These calculated values have been blurred a little, so none is exact

According to approximate HSE06, the (Li_i + S_O) complex in m-hafnia (remark: S_O–Li_i(+7) may not be converged; the host may rearrange around S_O–Li_i(+7); the host may rearrange around S_O(+6); S_O(+6) may not be converged; a level of S_O–Li_i may be missing) has a binding energy (positive means attraction) for S_O[6+] + Li_i[+] ⇌ (S_O-Li_i)[7+] of -1.63 eV. According to approximate HSE06, Be on Ga's site next to Ca on Ga's site in wurtzite GaN (P63mc) has a binding energy (positive means attraction) for Be_Ga[0] + Ca_Ga[0] ⇌ (Be_Ga-Ca_Ga)[0] of 0.73 eV.